To the reader: each result here is what a machine-learned model estimates the named functional would give, not a calculation or measurement. Some random noise has been added.

For the segregation energy (dopant energy at the best interface site minus that inside the semiconductor) for the Sc_i defect at an interface site in the a-TiO2/Ge(001) stack (remark: an idealized interface; a learned potential made the glass), the ML-predicted r²SCAN value is about -6.2 eV.
The ML-predicted HSE prediction for the E_bind (neutral defects, energy released on pairing) of Pt on La's site next to interstitial O in hexagonal La2O3 (P-3m1) is about -0.20 eV.
For reference, the ML-predicted HSE pairing energy (positive means attraction) for neutral pair from neutral constituents for O on As's site next to interstitial Hf in CuAu-I ordered InGaAs2 (P-4m2, an ordered alloy) is 1.5 eV.
Going by ML-predicted HSE, the Eb (energy cost of separating the pair) for neutral pair from neutral constituents for Co on Si's site next to interstitial C in zinc-blende SiGe (F-43m, an ordered alloy) should be 2.3 eV.
Our ML-predicted HSE estimate of the binding energy (positive if they attract) (between neutral defects) for a pair made of Ru in an interstitial position and N in an interstitial position (Ru(i)–N(i)) in zinc-blende SiGe (F-43m, ordered arrangement of the alloy atoms) is about 1.7 eV.
The relaxed separation work obtained with ML-predicted r2SCAN+rVV10 for ZnGa2O4(001) (spinel type) coated with Ir(111), with N at 0.43 monolayer coverage at the boundary (remark: this method failed a lab check: a work of adhesion's change between two substrates) is 0.62 J m⁻².
Within ML-predicted HSE, the interstitial trapping energy (energy before capture minus energy after, neutral charge states throughout) for the dopant-decorated vacancy NV in germanium after capturing the C interstitial comes to 3.60 eV.
The entry for F on Ge's site next to Se on Ge's site in zinc-blende SiGe (F-43m, an ordered alloy) records the ML-predicted HSE association energy (neutral pair from neutral constituents, positive = bound) as 1.89 eV.
For a system consisting of the bismuth–tellurium complex (BiO–TeO) in zircon-type ZrSiO4, the ML-predicted HSE complex binding energy (neutral pair from neutral constituents, positive = bound) is about 2.0 eV.
According to ML-predicted HSE, the pair binding energy (neutral defects, > 0 is attractive) for Mg on Ge's site next to Ta on Si's site in zinc-blende SiGe (F-43m, an ordered alloy) equals about 2.75 eV.
The segregation energy (minimum dopant energy over interface sites minus its energy within the semiconductor) for a single Ge atom replacing Si at the Si(110) face beneath a layer of NbB2 (remark: an idealized interface), according to ML-predicted r²SCAN, is 0.0 eV.
For a Cᵢ-Nbᵢ pair in zinc-blende Si₀.₅Ge₀.₅ (alloy with ordered site occupancy), we find the ML-predicted HSE binding energy of the complex (positive means attraction) for neutral defects to be about 1.4 eV.
Entry for the N-Ta pair (N_O–Ta_La) in A-La2O3: ML-predicted HSE complex binding energy for neutral pair from neutral constituents (energy cost of separating the pair) = 4.1 eV.
The table lists the ML-predicted r²SCAN minimum segregation energy (interface minus semiconductor interior, at the most favourable site) for Sb occupying one Si site at the interface that Si(001) forms with a-Nb2O5 (remark: an idealized interface; a learned potential made the glass) as about -0.68 eV.
At the ML-predicted HSE level, the pairing energy (neutral pair from neutral constituents, isolated defects minus complex) for Pd on La's site next to Se on O's site in rhombohedral LaAlO3 (R-3c) is about 2.3 eV.
Modelling the PS2V complex in diamond cubic Si (Fd-3m) with ML-predicted HSE, one finds that the total complex binding energy (summed formation energies of the neutral constituents minus that of the neutral cluster) is 7.23 eV.
In this work, the binding energy of the complex (positive means attraction) for neutral pair from neutral constituents for Nb on Al's site next to Se on As's site in zinc-blende AlAs (F-43m) at the ML-predicted HSE level is 0.4 eV.
